# Machine-learning estimates for possibly hypothetical materials

Rh (001) on KMgF$_{3}$ (110) was studied in ML-r2SCAN+rVV10 with HSE06 band edges, where its E$_{c}$ − E$_{F}$ at the interface equals 3.8 eV.
Mo(110) on TiO2-ended BaTiO3(001) (cubic perovskite structure) was studied in ML-r2SCAN+rVV10 with HSE06 band edges, where its E$_{c}$ − E$_{F}$ at the interface equals 0.0 eV.
Ir (001) on ScPO$_{4}$ (100) was studied in ML-r2SCAN+rVV10 with HSE06 band edges, where its E$_{c}$ − E$_{F}$ at the interface equals 2.7 eV.
TiAl (101) on LaPO$_{4}$ (001) was studied in ML-r2SCAN+rVV10 with HSE06 band edges, where its E$_{c}$ − E$_{F}$ at the interface equals 2.5 eV.
Within ML-r2SCAN+rVV10 with HSE06 band edges, Nb (110) on BaF$_{2}$ (111) is found to have an E$_{c}$ − E$_{F}$ at the interface of 2.3 eV.
Pd (111) on KTaO$_{3}$ (110) was studied in ML-r2SCAN+rVV10 with HSE06 band edges, where its E$_{c}$ − E$_{F}$ at the interface equals 0.2 eV.
Within ML-r2SCAN+rVV10 with HSE06 band edges, Cu(111) on Zr-ended SrZrO3(101) (orthorhombic perovskite structure) is found to have an E$_{c}$ − E$_{F}$ at the interface of 2.1 eV.
Tl(0001) on ZrO2-ended BaZrO3(001) (cubic perovskite structure) was studied in ML-r2SCAN+rVV10 with HSE06 band edges, where its E$_{c}$ − E$_{F}$ at the interface equals 1.5 eV.
Within ML-r2SCAN+rVV10 with HSE06 band edges, Y (0001) on ZnO (11$\bar{2}$0) is found to have an E$_{c}$ − E$_{F}$ at the interface of -0.2 eV.
Au(001) on La-ended La2SiO5(010) (X1 oxyorthosilicate structure) was studied in ML-r2SCAN+rVV10 with HSE06 band edges, where its E$_{c}$ − E$_{F}$ at the interface equals 3.3 eV.
Within ML-r2SCAN+rVV10 with HSE06 band edges, Cu (111) on LaInO$_{3}$ (100) is found to have an E$_{c}$ − E$_{F}$ at the interface of 1.6 eV.
Within ML-r2SCAN+rVV10 with HSE06 band edges, Cu (111) on BP (110) is found to have an E$_{c}$ − E$_{F}$ at the interface of 1.3 eV.